A fitted model's guesses for possibly hypothetical materials

| Compound | Theory | n-SBH [eV] |
|---|---|---|
| Rh(001) bonded to LaAlO3(10−14) | ML-r²SCAN+rVV10 with HSE06 band edges | 2.05 |
| Pt3Sn(111) on ZrO2(001) (tetragonal zirconia structure) | ML-r²SCAN+rVV10 with HSE06 band edges | 1.57 |
| CoAl(110) bonded to LaScO3(010) | ML-r²SCAN+rVV10 with HSE06 band edges | 2.92 |
| Cu(001) bonded to CaTiO3(100) | ML-r²SCAN+rVV10 with HSE06 band edges | 0.18 |
| Be(0001) bonded to LiYF4(101) | ML-r²SCAN+rVV10 with HSE06 band edges | 4.43 |
| Bi(0001) bonded to LaAlO3(11−20) | ML-r²SCAN+rVV10 with HSE06 band edges | 1.85 |
| Ir(001) bonded to BeO(11−20) | ML-r²SCAN+rVV10 with HSE06 band edges | 5.68 |
| Al(111) bonded to Nb2O5(111) | ML-r²SCAN+rVV10 with HSE06 band edges | 0.34 |
| Ag(001) bonded to LiGaO2(100) | ML-r²SCAN+rVV10 with HSE06 band edges | 2.03 |
| CuAu(101) bonded to LaAlO3(10−14) | ML-r²SCAN+rVV10 with HSE06 band edges | 1.84 |
| Cu(001) on TiO2(001) (anatase structure) | ML-r²SCAN+rVV10 with HSE06 band edges | 0.16 |
| Nb(110) bonded to Ta2O5(110) | ML-r²SCAN+rVV10 with HSE06 band edges | 0.73 |
| Mo(110) bonded to Pb-ended PbTiO3(100) | ML-r²SCAN+rVV10 with HSE06 band edges | 0.69 |
| Nb(110) bonded to Li2O(110) | ML-r²SCAN+rVV10 with HSE06 band edges | 2.59 |
| Zn(0001) bonded to baddeleyite-type HfO2(111) | ML-r²SCAN+rVV10 with HSE06 band edges | 1.50 |
| Au(111) bonded to ThO2(111) | ML-r²SCAN+rVV10 with HSE06 band edges | 3.35 |